Estimates, from a fitted model

# ML-estimated coefficient of linear thermal expansion [10⁻⁶/K]; ML-estimated θ_D [kelvins]
Pt3Ga2Si6O18 4.8 438
LiCl$_{0.99}$Br$_{0.01}$ 45.5 406
Pb$_{0.85}$Co$_{0.15}$F$_2$ 21.8 227
RuCa$_3$I$_{10}$ 24.8 119
Cr$_2$N$_{0.7312}$Si$_{0.1828}$ 10.4 628
ZrTiSiIn 10.0 386
Te$_{0.9}$Se$_{0.1}$F$_4$ 27.6 193
InV$_2$C 9.6 477